ML-r2SCAN+U gives B16 Cr1 Mo15 O48(211) [P1̄, #2] a surface energy of 1.39 J/m².
ML-r2SCAN+rVV10 gives cubic Ca₃BiN (100) on a monoclinic HfO₂ (111) substrate (remark: this method failed a lab check) a work of separation of 1.37 J/m².
ML-DFT (r2SCAN) predicts that B3 Ba3 F11 O3 Sr1 [P1̄, #2] has a shear modulus of 25.5 GPa.
ML-DFT (r2SCAN) gives Ag1 Mg3 Zn1 [Pmmn, #59] an energy of formation of -0.09 eV per atom.
ML-DFT (r2SCAN) gives Al2 Mn3 Zr1 [Fmm2, #42] a shear modulus of 72 GPa.
ML-DFT (r2SCAN) gives Fe1 Ge2 Hg1 Mg2 [Ibam, #72] an estimated band gap of 0.00 eV.
ML-DFT (r2SCAN) predicts that Ba2SrB2N4 [Cc] has an energy of formation of -1.22 eV per atom.
ML-r2SCAN+rVV10 predicts that Ba6 In4 La3 Sn6 Zn2 [I4/mmm, #139] has a bulk modulus of 38.1 GPa.